Estimates from a network trained on simulations for known or invented materials

## Fm-3m Au(100) on Fm-3m LiI(110)
ML-r2SCAN+rVV10 with HSE06 band edges results
remark: this method failed a lab check
electron barrier: 3.01 eV

## GaHfTaVW3 (No. 194)
ML-DFT-r2SCAN results
predicted band gap: 0.00 eV

## Hf3N16Sc4Ti9 (No. 6)
ML-DFT-r2SCAN results
shear modulus: 183 GPa

## Ge4SSe3 (No. 186)
ML-r2SCAN+rVV10 results
shear modulus: 19.3 GPa